Machine-learning estimates, not calculations

[ML-estimated HSE] monoclinic HfO2 [P21/c], Te on O's site next to interstitial O: E_b (positive means attraction) for (Te_O-O_i)^{6+} formed from Te_O^{6+} + O_i^{0} = 3 eV